Estimated by a model fitted to DFT

Crystal  Symmetry  Case  Functional  Remark  Result
4H-SiC  -  substitutional Hf on the C site and N at a site normally held by C on neighbouring sites  ML-predicted HSE06  -  E_B (neutral) 0.44 eV
fluorite CaF2  -  Ca-site Ge with an adjacent Ca vacancy in the 0 charge state  surrogate r2SCAN  -  energy barrier for diffusion (excluding formation) 1.99 eV
β-Si3N4  -  C on Si's site next to Sn on Si's site  estimated HSE06  -  binding energy in the neutral charge state 0.45 eV
rutile SnO2  P42/mnm  nearest-neighbor pair of a Li_i interstitial and bromine in place of one oxygen atom  surrogate HSE06  -  fixed-charge binding energy (q = +2) -0.21 eV
bulk 2H-WSe2  -  W at an interstitial site directly beside C on the Se sublattice  estimated HSE06  -  complex binding energy, C_Se(-1) + W_i(+2) → C_Se–W_i(+1) 1.83 eV
monoclinic HfO2  -  C on Hf's site next to Ta on Hf's site  ML-HSE06  shallow levels aren't counted  +2/+1 level, VBM-referenced 0.54 eV
wurtzite AlN  -  interstitial K atom and one Li atom in an interstitial position side by side  ML-estimated HSE06  -  binding energy of the neutral pair 1.53 eV
wurtzite GaN  -  Hf on the Ga sublattice adjacent to an interstitial Be atom  ML-estimated HSE06  -  binding energy (positive if they attract) (Hf_Ga(+1) + Be_i(+2) → Hf_Ga–Be_i(+3)) -0.89 eV
Ge  -  Nb on Ge moving with a neighbouring V_Ge [+1], diamond-cubic  ML-r2SCAN  -  migration barrier 1.51 eV
monoclinic Ga2O3  -  Na at a site normally held by Ga with the C-on-Ga substitution as its nearest neighbour  ML-HSE06  -  association energy for C_Ga(+1) + Na_Ga(-2) → C_Ga–Na_Ga(-1) 1.54 eV
c-boron nitride  -  pair made of a Hf-for-B substitution and vanadium in an interstitial position  estimated HSE  -  binding energy (positive if they attract) (Hf_B(+1) + vanadium_i(+2) → Hf_B–vanadium_i(+3)) -0.72 eV
cubic ZnS  -  single O interstitial as a nearest neighbour of a single Ga atom replacing Zn  surrogate HSE06  -  energy released by the reaction Ga_Zn(+1) + O_i(0) → Ga_Zn–O_i(+1) 0.19 eV
diamond cubic Si  -  first-neighbour pair formed by the Na_i defect and the Cu interstitial  ML-estimated HSE06  -  pair binding energy at total charge +2 -0.23 eV
ZrSiO4  I41/amd  Be atom occupying a Zr site next to Cd at a Si site  surrogate HSE06  -  energy lowering upon pairing, Be_Zr(-2) + Cd_Si(-1) → Be_Zr–Cd_Si(-3) 0.45 eV
InGaZnO4  P2/m  complex of B on the Zn site and a Si_O substitution, an ordered alloy  ML-estimated HSE06  shallow levels aren't counted  distance of the +5/+3 level below the conduction band 1.78 eV
2H-MoS2  P63/mmc  Li substituting for Mo directly beside the Ga_S substitutional defect  ML-predicted HSE06  shallow levels aren't counted  -1/-2 thermodynamic level (from VBM) 1.14 eV